Learned estimates of DFT results for possibly hypothetical materials (not calculations).

With ML-r2SCAN with HSE06's shift, we obtain for amorphous TiO0.724N0.85 (remark: a learned potential made the glass; this method failed a lab check) a predicted band gap energy by the Tauc method of 2.84 eV.

Calculations on AlC2Mn4Sn (P-6m2) with ML-r²SCAN yield a predicted energy band gap of 0.00 eV.

Calculations on AlRh3Sc5Zr8 (P63/mmc) with ML-PBEsol yield a predicted energy band gap of 0.00 eV.

With ML-r²SCAN, we obtain for Cr4Ni3Sn2 (P-6m2) an intraband plasma frequency of 2.32 eV.

Calculations on CoFeLi13Pt3 (P2/m) with ML-r²SCAN yield a predicted energy band gap of 0.00 eV.

With ML-r²SCAN, we obtain for Ag2La6Sc7Sn8 (Cm) a shear modulus of 35.8 GPa.

Calculations on crystalline MoZn in contact with ZrO2 with ML-r²SCAN (remark: a learned potential made the glass) yield a work per unit area to separate the interface without relaxation of 1.98 J/m2.

Calculations on a (11-26)-oriented surface of AlIr4Mn2Sn (R-3m) with ML-r²SCAN yield a vacuum work function of 4.50 eV.

With ML-r2SCAN+rVV10 with HSE06 band edges, we obtain for the Ta2O5 (111)/Y (0001) interface a ΦBn of 0.54 eV.

With ML-r²SCAN, we obtain for amorphous 37.9Al2O3-38.7TeO2-18.5Bi2O3-4.8La2O3 (mol%) (remark: a learned potential made the glass) an ε(0) of 15.2.

With ML-r²SCAN, we obtain for amorphous Si0.56Sc0.25Ti0.19O0.997N0.585 (remark: a learned potential made the glass) a predicted energy gap including band tails of 2.17 eV.

With ML-r²SCAN, we obtain for Ba3Si2As4 (C2/c) a formation enthalpy of -1.01 eV per atom.

Calculations on the (111) surface of Y4AsTe3 (Pm-3m) with ML-r²SCAN yield a γ_surf of 0.71 J/m2.

With ML-HSE06, we obtain for a (131)-oriented surface of Cl6MoW2 (Cmce) (from the bulk band edges) an ionization potential of 6.81 eV.

With an ML model of a dielectric-dependent hybrid with spin–orbit coupling, we obtain for SrZr0.75Sn0.25O3/CaZrO3 on SrZr0.75Sn0.25O3(001) (remark: this method failed a lab check) a conduction band offset of CaZrO3 with respect to SrZr0.75Sn0.25O3 of -0.11 eV.

Calculations on a (001)-oriented surface of LaRbSe4 (P4/nbm) with ML-r²SCAN yield a γ_surf of 0.32 J/m2.

With ML-r²SCAN, we obtain for a (21-1)-oriented surface of Cs2O7SrV2 (C2/c) (from the bulk band edges) an ionization potential of 6.44 eV.

Calculations on the (001) surface of CsSnF5 (P1) with ML-r²SCAN yield an ionization potential of 8.67 eV.

Calculations on a Ge vacancy defect in EuGeLi2S4 (I-42m) with ML-r2SCAN with HSE06 band edges (remark: further charges may be stable) yield a (+/0) level relative to the valence band maximum of 0.74 eV.

With ML-r²SCAN, we obtain for O13Sc2Zr5 (P-1) (remark: without LO-TO splitting) a highest Γ-point phonon frequency of 761 cm-1.

Calculations on a (10-11)-oriented surface of Mo7N12NbTa3 (R-3) with ML-r²SCAN yield a γ_surf of 2.05 J/m2.

With ML-HSE06, we obtain for Ag2O8Ta3 (C2/m) a predicted energy band gap of 0.05 eV.

With ML-r2SCAN+rVV10, we obtain for BiCs2RbTe3 (P213) an effective mass of holes of 6.5 m_e.

With ML-r²SCAN, we obtain for Cr2AgPdPt2 (Amm2) a predicted energy band gap of 0.00 eV.